Estimates, from a fitted model

Columns: ML-estimated band gap E_g [eV]; ML-estimated bulk modulus [gigapascals]; ML-estimated energy of formation [eV per atom]; ML-estimated hardness [GPa]
VBi(SeS4)2, 1.19 18.2 -0.32 1.2
barium bromide chloride, 6.85 31.6 -2.83 0.49
LaBe2H7Ni, 1.79 64 -0.34 4.5
Ba2GeSe3.5Te0.5, 1.87 31.0 -1.52 2.0
OsGe0.95Si0.05, 0.47 194 -0.12 9
KAl0.49Te1.51O6, 2.64 91 -1.67 5.8
Mn0.14Zn0.86Te, 2.27 46.7 -0.57 1.4
K2RbBiCl6, 3.33 15.0 -1.73 0.55
Ba0.3Eu0.24Mn0.06MoPb0.4O4, 2.40 70 -2.32 4.2
Rb3EuI6, 2.05 11.3 -1.63 0.60
GdTa3O9 (P21/m, #11), 4.25 163 -3.26 9
KNd2Ag3Te5, 1.22 36.8 -1.02 1.3
B6As0.25P0.75 (R-3m, #166), 3.33 173 -0.34 30
Sr0.94Ca0.06CO3 (Pnma, #62), 6.58 63 -2.56 2.8
YCH18S2N3O14, 6.29 22.4 -1.14 0.8
CsSc7Se11, 1.27 51 -1.90 3.2